Estimates from a network trained on simulations for real and hypothetical materials (not calculations):

ML-r²SCAN+rVV10 gives Co(0001) on B2O3(01−11) (trigonal boria structure) (remark: this method failed a lab check) an ideal work of separation of 0.52 J/m^2.

ML-r²SCAN+rVV10 gives Ba(110) on LaOCl(001) (matlockite structure) (remark: this method failed a lab check) an ideal work of separation of 0.41 J/m^2.

ML-r²SCAN+rVV10 predicts that the AgMg (110)/TaN (10−11) (ε-TaN type) interface (remark: this method failed a lab check) has an ideal work of separation of 2.11 J/m^2.

ML-r²SCAN+rVV10 predicts that Ir(111) on Sr-ended SrHfO3(101) (orthorhombic perovskite structure) (remark: this method failed a lab check) has an ideal work of separation of 1.03 J/m^2.

ML-r²SCAN+rVV10 predicts that AgMg(110) on Li2O(110) (antifluorite structure) (remark: this method failed a lab check) has an ideal work of separation of 1.01 J/m^2.

ML-r²SCAN+rVV10 gives the Al (111)/TiO2-terminated cubic perovskite-structured SrTiO₃ (001) interface (remark: this method failed a lab check) an ideal work of separation of 1.32 J/m^2.

ML-r²SCAN+rVV10 predicts that the Cu (111)/orthorhombic perovskite-structured SrHfO₃ (001) interface (remark: this method failed a lab check) has an ideal work of separation of 1.16 J/m^2.

ML-r²SCAN+rVV10 gives the Co (0001)/aluminium diboride-structured ScB₂ (10−11) interface (remark: this method failed a lab check) an ideal work of separation of 3.67 J/m^2.